All values below are estimates from a machine-learned model of what the named method would give, not calculations or measurements. Some random noise has been added.

The ML-HSE06 prediction for the pair binding energy of Bi substituting for As and a single Au interstitial on neighbouring sites in zinc-blende AlAs (remark: all defects neutral) is about 0.5 eV.
ML-HSE06 pair binding energy (neutral charge states, negative if unbound) for the nearest-neighbour configuration of an extra Ag atom between lattice sites and the Sc interstitial in zinc-blende ZnSe: 0.2 eV.
Next is Si on the Te sublattice and interstitial Mo side by side in zinc-blende CdTe (remark: all defects neutral), where ML-HSE06 puts the binding energy at 2.8 eV.
With the ML-HSE06 functional, the neutral complex binding energy for a single Sb atom replacing Zn with Bi substituting for Zn as its nearest neighbour in wurtzite ZnO works out to about 0.9 eV.
Applied to a single Mo adatom paired with the Ni_W substitutional defect at nearest-neighbour distance in monolayer WSe2, ML-HSE06 gives the neutral-pair binding energy as 3.28 eV.
Entry for Mn at an interstitial site paired with one Zn atom in an interstitial position at nearest-neighbour distance in Hf0.5Zr0.5O2 in hafnia's polar orthorhombic form, with Hf and Zr in alternate (001) planes (remark: all defects neutral): ML-HSE06 pair binding energy = 0.4 eV.
For a vacancy on the Se sublattice with the P_Se substitutional defect as its nearest neighbour in zinc-blende ZnSe (remark: all defects neutral), the defect-defect binding energy at the ML-HSE06 level of theory is 2.6 eV.
The complex binding energy (sum of the two neutral formation energies minus that of the neutral pair) obtained with ML-HSE06 for the 1NN complex of the Re_Zr substitutional defect with Br on the O sublattice in zircon, ZrSiO4 is 4.67 eV.
Density functional theory with ML-HSE06 puts the binding energy (separated minus paired, all defects neutral) for a single Al atom replacing Ti and interstitial Mo on neighbouring sites in SrTiO3 (I4/mcm) at 3.8 eV.
The table lists the ML-HSE06 pair binding energy (neutral charge states, negative if unbound) for the first-neighbour pair formed by Mg occupying one Ge site and substitutional Sr on the Ge site in rutile GeO2 as 0.3 eV.
With the ML-HSE06 functional, the binding energy for the Te_O substitutional defect paired with a single O interstitial at nearest-neighbour distance in La2O3 (P-3m1) (remark: all defects neutral) works out to -0.42 eV.
Note that the ML-HSE06 defect binding energy (pair and separate parts all uncharged, positive means bound) for substitutional B on the W site and a vacancy left by a missing W atom in adjacent positions in the monolayer WSe2 lattice is 1.46 eV.
